Estimated by a model fitted to DFT

At the estimated r2SCAN+rVV10 level, Cr(100) (Im-3m) with a Co2Si(001) (Pnma) overlayer shows a work of separation of 3.88 J/m².
According to estimated r2SCAN+rVV10, RbSmSe2(10-14) (R-3m) with an YSi2(11-20) (P6/mmm) overlayer (remark: this method failed a lab check: work of separation) has a work of separation of 0.53 J/m².
At the estimated r2SCAN+rVV10 level, Pd(100) (Fm-3m) with a Mo3Ga(100) (Pm-3n) overlayer shows a work of separation of 4.9 J/m².
According to estimated r2SCAN+rVV10, the Sr-terminated SrZrO3(101) (orthorhombic perovskite structure)/Sc(0001) interface (remark: this method failed a lab check: a work of adhesion's change between two substrates) has a work of separation of 1.45 J/m².
According to estimated r2SCAN+rVV10, SrMnO3(100) (Pm-3m) with a Cr5B3(101) (I4/mcm) overlayer (remark: this method failed a lab check: work of separation) has a work of separation of 3.87 J/m².
At the estimated r2SCAN+rVV10 level, Ti6O(0001) (P-31c) with a MgB2(0001) (P6/mmm) overlayer shows a work of separation of 8.84 J/m².
At the estimated r2SCAN+rVV10 level, Ti2O(01-11) (P-3m1) with a NbPd3(112) (I4/mmm) overlayer shows a work of separation of 3.56 J/m².
According to estimated r2SCAN+rVV10, Pm-3n Nb3Pt(110) on R-3m RbSmSe2(10-14) (remark: this method failed a lab check: work of separation) has a work of separation of 1.78 J/m².